# Estimates from a network trained on simulations for materials that may not exist

We ran ML-r2SCAN+U on CdCu2TeO6 in R3 and found that its effective mass of electrons is 4.0 m0.